Machine-learning estimates, not calculations

We ran surrogate r2SCAN+rVV10 on an I4/mcm Cr5B3(101)/P6_3/mmc C(0001) stack and found that its W_sep is 1.01 J m-2.